1. Y$_{16}$Hf$_4$SnPd in P4/mmm: ML-r²SCAN Im ε$_{inter}$ at ħω = 0.75 eV 46.5